Ga0.25Al0.75As/MgTe0.125S0.875 heterojunction, strained to ZnSe0.5Te0.5 (001) by ML-HSE06 with spin–orbit coupling (remark: this method failed a lab check) -> band offset VBM(Al0.75Ga0.25As) − VBM(MgS0.875Te0.125) 1.4 eV
Ga0.25Al0.75Sb/In0.0625Ga0.9375As0.4375Sb0.5625 heterojunction, strained to Ge (110) by ML-HSE06 with spin–orbit coupling (remark: this method failed a lab check) -> band offset VBM(Al0.75Ga0.25Sb) − VBM(In0.0625Ga0.9375As0.4375Sb0.5625) 0.1 eV
Al0.25In0.75As/MgTe0.0625Se0.9375 heterojunction, strained to Hg0.25Mg0.75Se (001) by ML-HSE06 with spin–orbit coupling (remark: this method failed a lab check) -> band offset VBM(In0.75Al0.25As) − VBM(MgSe0.9375Te0.0625) 1.4 eV
InP0.375As0.625/Al0.25Ga0.75As0.375Sb0.625 heterojunction, strained to InP (110) by ML-HSE06 with spin–orbit coupling (remark: this method failed a lab check) -> band offset VBM(InAs0.625P0.375) − VBM(Al0.25Ga0.75As0.375Sb0.625) -0.4 eV
In0.6875Ga0.3125As0.8125P0.1875/Mg0.5Zn0.5Se heterojunction, strained to InP (001) by ML-HSE06 with spin–orbit coupling (remark: this method failed a lab check) -> band offset VBM(In0.6875Ga0.3125As0.8125P0.1875) − VBM(Zn0.5Mg0.5Se) 1.2 eV
Ge/ZnTe0.0625Se0.9375 heterojunction, strained to Si0.75Ge0.25 (001) by ML-HSE06 with spin–orbit coupling (remark: this method failed a lab check) -> band offset VBM(Ge) − VBM(ZnSe0.9375Te0.0625) 1.3 eV
AlAs0.625P0.375/InAs0.625P0.375 on In0.875Al0.125P(001) by ML-HSE06 with spin–orbit coupling (remark: this method failed a lab check) -> band offset VBM(AlAs0.625P0.375) − VBM(InAs0.625P0.375) -0.5 eV
In0.9375Ga0.0625As/In0.8125Al0.1875P on InP(001) by ML-HSE06 with spin–orbit coupling (remark: this method failed a lab check) -> band offset VBM(In0.9375Ga0.0625As) − VBM(In0.8125Al0.1875P) 0.6 eV
In0.4375Ga0.5625As0.0625P0.9375/AlAs0.125P0.875 on GaAs(110) by ML-HSE06 with spin–orbit coupling (remark: this method failed a lab check) -> band offset VBM(In0.4375Ga0.5625As0.0625P0.9375) − VBM(AlAs0.125P0.875) 0.4 eV
Sn0.125Ge0.875/Si0.875Ge0.0625Sn0.0625 heterojunction, strained to Si0.5Ge0.5 (001) by ML-HSE06 with spin–orbit coupling (remark: this method failed a lab check) -> band offset VBM(Ge0.875Sn0.125) − VBM(Si0.875Ge0.0625Sn0.0625) 0.9 eV
GaSb0.75As0.25/Ga0.9375In0.0625As heterojunction, strained to GaAs (001) by ML-HSE06 with spin–orbit coupling (remark: this method failed a lab check) -> band offset VBM(GaAs0.25Sb0.75) − VBM(In0.0625Ga0.9375As) 0.9 eV
In0.0625Al0.1875Ga0.75Sb/InAs heterojunction, strained to In0.5625Ga0.4375Sb (001) by ML-HSE06 with spin–orbit coupling (remark: this method failed a lab check) -> band offset VBM(In0.0625Al0.1875Ga0.75Sb) − VBM(InAs) 0.4 eV
InAs0.8125P0.1875/Zn0.75Mg0.25Se on In0.875Al0.125As(001) by ML-HSE06 with spin–orbit coupling (remark: this method failed a lab check) -> band offset VBM(InAs0.8125P0.1875) − VBM(Zn0.75Mg0.25Se) 0.8 eV
In0.8125Ga0.1875As0.3125P0.6875/In0.6875Al0.3125As0.625P0.375 heterojunction, strained to InP (001) by ML-HSE06 with spin–orbit coupling (remark: this method failed a lab check) -> band offset VBM(In0.8125Ga0.1875As0.3125P0.6875) − VBM(In0.6875Al0.3125As0.625P0.375) 0.0 eV
In0.1875Al0.8125Sb/In0.8125Ga0.1875As on In0.1875Al0.8125Sb(001) by ML-HSE06 with spin–orbit coupling (remark: this method failed a lab check) -> band offset VBM(In0.1875Al0.8125Sb) − VBM(In0.8125Ga0.1875As) 0.0 eV
Ge/In0.0625Ga0.9375P0.3125Sb0.6875 heterojunction, strained to GaAs (001) by ML-HSE06 with spin–orbit coupling (remark: this method failed a lab check) -> band offset VBM(Ge) − VBM(In0.0625Ga0.9375P0.3125Sb0.6875) -0.2 eV
Si/Ge0.03125Si0.96875 heterojunction, strained to Ge (001) by ML-HSE06 with spin–orbit coupling (remark: this method failed a lab check) -> band offset VBM(Si) − VBM(Si0.96875Ge0.03125) 0.0 eV
Ga0.5625Al0.4375As/Zn0.75Hg0.25S heterojunction, strained to ZnSe (001) by ML-HSE06 with spin–orbit coupling (remark: this method failed a lab check) -> band offset VBM(Al0.4375Ga0.5625As) − VBM(Hg0.25Zn0.75S) 0.9 eV
Al0.0625Ga0.9375As0.1875Sb0.8125/Al0.3125In0.6875As heterojunction, strained to GaSb (001) by ML-HSE06 with spin–orbit coupling (remark: this method failed a lab check) -> band offset VBM(Al0.0625Ga0.9375As0.1875Sb0.8125) − VBM(In0.6875Al0.3125As) 0.6 eV
Zn0.9375Mg0.0625O/Ga0.9375Al0.0625N heterojunction, strained to GaN (0001) by ML-HSE06 with spin–orbit coupling (remark: this method failed a lab check) -> band offset VBM(Mg0.0625Zn0.9375O) − VBM(Al0.0625Ga0.9375N) 0.1 eV
GaSb0.875As0.125/AlSb0.625As0.375 heterojunction, strained to InP (001) by ML-HSE06 with spin–orbit coupling (remark: this method failed a lab check) -> band offset VBM(GaAs0.125Sb0.875) − VBM(AlAs0.375Sb0.625) 0.7 eV
In0.125Al0.6875Ga0.1875N/AlN heterojunction, strained to GaN (0001) by ML-HSE06 with spin–orbit coupling (remark: this method failed a lab check) -> band offset VBM(In0.125Al0.6875Ga0.1875N) − VBM(AlN) 0.2 eV
AlAs/ZnTe0.0625Se0.9375 heterojunction, strained to In0.1875Al0.1875Ga0.625As (110) by ML-HSE06 with spin–orbit coupling (remark: this method failed a lab check) -> band offset VBM(AlAs) − VBM(ZnSe0.9375Te0.0625) 0.4 eV
In0.1875Al0.125Ga0.6875As0.875P0.125/In0.125Al0.875P on GaAs0.8125Sb0.1875(001) by ML-HSE06 with spin–orbit coupling (remark: this method failed a lab check) -> band offset VBM(In0.1875Al0.125Ga0.6875As0.875P0.125) − VBM(In0.125Al0.875P) 0.7 eV